Estimates, from a fitted model

Columns: ML-estimated shear modulus [GPa]; ML-estimated melting point T_m [kelvin]; ML-estimated volume per atom [Å³ per atom]; ML-estimated Debye temperature Θ_D [kelvins]
CaH4CrO6: 17.6 760 10.68 370
Cs0.95Rb0.05CaF3: 28.3 1300 18.67 330
Fe2Te2CS2: 15.1 950 21.6 200
Mg1.01Ca0.99Si0.49Sn0.5Bi0.01: 37.5 1400 25.0 380
Ca0.68Eu0.26F2.32: 36.1 1300 13.56 390
Ca0.02Eu0.98CrO3: 93 2200 11.19 500
CrRbO2: 68 1800 13.10 460
Ta2MnCl12: 8.0 590 26.0 160
RuNi3: 93 1600 11.63 450
Nb4AlB3: 161 2700 12.76 650
Ni2SiSe4: 30.2 1100 18.78 260
LaTlMoS2: 29.3 1500 23.8 210
Mn2Fe3B2: 110 1700 9.62 570
Ba0.92Ni4Sn8.6Sb3.4: 39.8 1000 22.7 260
Ba3Ga2S6O18: 22.1 1100 14.61 310
CaSm2O4: 61 2400 14.74 400
SrNiSb: 27.7 1400 25.2 240
KCaOs3Cl15: 6.5 540 26.7 150
Ir0.75Fe0.25O2: 90 1700 10.58 440
Cu3Ga2Si3O12 (Ia-3d): 82 1600 9.82 630
Mn3Al2(GeO4)3: 85 1800 10.37 610
ZnSiPdO4: 45.3 1500 11.97 420
LiNbSe2: 47.3 1600 17.80 330
Sr(HO)2: 19.6 1000 11.96 340
Ba3Mo2O9: 25.3 1500 15.16 280
K4Se5Te6: 10.8 710 32.7 160
ErAsO4: 62 1900 12.83 440
LaGa2Ni3: 53 1500 15.98 350
LaGe0.33Au4.67: 27.9 1400 19.80 170
Zn3Bi2: 15.1 730 25.7 160
MnFe2 (P63/mmc): 83 1600 12.00 450
CsZnAsS3: 11.1 880 27.7 180